Estimates for ideal, clean interfaces

ML-r2SCAN+rVV10 predicts that fcc copper(110)/hexagonal iron monostannide (101̄0) has a work per unit area to separate the interface into two free surfaces of 2.4 J m⁻².
ML-r2SCAN+rVV10 gives rhombohedral AgScO₂(011̄2)/rhombohedral strontium nitride iodide (101̄1) a work per unit area to separate the interface into two free surfaces of 0.6 J m⁻².
ML-r2SCAN+rVV10 gives hexagonal titanium(0001)/orthorhombic dinickel silicide (001) a work per unit area to separate the interface into two free surfaces of 5 J m⁻².
ML-r2SCAN+rVV10 gives Fm-3m Mg2Sn(111) on R-3 NaBiO3(0001) a work per unit area to separate the interface into two free surfaces of 2.2 J m⁻².
ML-r2SCAN+rVV10 gives cubic lanthanum monosulfide (100)/W5Si3-type pentavanadium trisilicide (100) a work per unit area to separate the interface into two free surfaces of 2.2 J m⁻².
ML-r2SCAN+rVV10 gives rock-salt niobium nitride (100)/cubic cadmium telluride (110) (remark: this method failed a lab check: work of separation) a work per unit area to separate the interface into two free surfaces of 0.7 J m⁻².
ML-r2SCAN+rVV10 gives rhombohedral GST124(0001)/tetragonal barium orthoplumbate (001) a work per unit area to separate the interface into two free surfaces of 0.4 J m⁻².
ML-r2SCAN+rVV10 predicts that monoclinic tantalum diarsenide (201̄)/hexagonal chromium antimonide (101̄0) has a work per unit area to separate the interface into two free surfaces of 1.4 J m⁻².